Estimated by a model fitted to DFT

- cubic LaPb₃(110)/anti-Ruddlesden–Popper Ca₄Bi₂O(001) junction: estimated r²SCAN+rVV10 (remark: this method failed a lab check: work of separation) ideal work of separation (W_sep) 0.78 J/m2
- orthorhombic AuSn₄(001)/tetragonal Sn(101) junction: estimated r²SCAN+rVV10 ideal work of separation (W_sep) 0.99 J/m2
- CrB-type NiB(111)/cubic Pd₃Sn(100) junction: estimated r²SCAN+rVV10 ideal work of separation (W_sep) 3.67 J/m2
- tetragonal Nb₅Te₄(110)/bcc Cr(100) junction: estimated r²SCAN+rVV10 ideal work of separation (W_sep) 1.66 J/m2
- tetragonal TiSb₂(101)/orthorhombic RuB₂(001) junction: estimated r²SCAN+rVV10 ideal work of separation (W_sep) 2.73 J/m2
- cubic LuRh₂(110)/monoclinic HfZrO₄(001) [ferroelectric hafnia (100)] junction: estimated r²SCAN+rVV10 (remark: this method failed a lab check: work of separation) ideal work of separation (W_sep) 2.42 J/m2
- tetragonal Ti₅Si₄(100)/hexagonal PtSn(10-11) junction: estimated r²SCAN+rVV10 ideal work of separation (W_sep) 3.3 J/m2
- B2 TiRe(100)/tetragonal Cu₂ZnSiTe₄(001) junction: estimated r²SCAN+rVV10 (remark: this method failed a lab check: work of separation) ideal work of separation (W_sep) 2.34 J/m2
- cubic Mo₃Si(111)/orthorhombic TaVO₅(010) junction: estimated r²SCAN+rVV10 (remark: this method failed a lab check: work of separation) ideal work of separation (W_sep) 2.27 J/m2
- post-perovskite CaPtO₃(001)/rock-salt NaI(100) junction: estimated r²SCAN+rVV10 ideal work of separation (W_sep) 0.76 J/m2
- orthorhombic Gd₃GaO₆(110)/wurtzite-derived Zn₂PN₃(100) junction: estimated r²SCAN+rVV10 ideal work of separation (W_sep) 1.41 J/m2
- pyrite-type CuS₂(100)/orthorhombic PdS₂(001) junction: estimated r²SCAN+rVV10 (remark: this method failed a lab check: work of separation) ideal work of separation (W_sep) 0.42 J/m2
- Pbcn W2C(101) on P63/mmc PdTe(10-11): estimated r²SCAN+rVV10 ideal work of separation (W_sep) 3.2 J/m2
- hexagonal Ru₂B₃(10-10)/hexagonal PdTe(10-10) junction: estimated r²SCAN+rVV10 ideal work of separation (W_sep) 1.82 J/m2
- Pm-3m ZrIr3(100) on R-3m CuRhO2(01-12): estimated r²SCAN+rVV10 (remark: this method failed a lab check: work of separation) ideal work of separation (W_sep) 3.24 J/m2
- zinc-blende BeTe(111)B/cubic GaAs(111)B junction: estimated r²SCAN+rVV10 ideal work of separation (W_sep) 1.05 J/m2
- I41/amd Sn(100) on Pm-3m PrMg(110): estimated r²SCAN+rVV10 ideal work of separation (W_sep) 1.86 J/m2
- cubic LaB₆(111)/orthorhombic Ni₃B(010) junction: estimated r²SCAN+rVV10 ideal work of separation (W_sep) 3.52 J/m2
- β-Mo₂N(100)/β-YSF(10-10) junction: estimated r²SCAN+rVV10 (remark: this method failed a lab check: work of separation) ideal work of separation (W_sep) 0.94 J/m2
- film of Al₃Sc(111) on La-ended La₂SiO₅(010): estimated r²SCAN+rVV10 (remark: this method failed a lab check: a work of adhesion's change between two substrates) separation work 1.36 J/m2
- hexagonal Ru(10-11)/orthorhombic MoP₂(010) junction: estimated r²SCAN+rVV10 ideal work of separation (W_sep) 3.73 J/m2
- hexagonal NbN(10-10)/rhombohedral Sb(01-15) junction: estimated r²SCAN+rVV10 ideal work of separation (W_sep) 0.42 J/m2
- L12 HfIr₃(111)/hexagonal SrPd₅(0001) junction: estimated r²SCAN+rVV10 ideal work of separation (W_sep) 4.37 J/m2
- cubic PbTiO₃(100)/cubic MgAl₂O₄(100) junction: estimated r²SCAN+rVV10 ideal work of separation (W_sep) 2.24 J/m2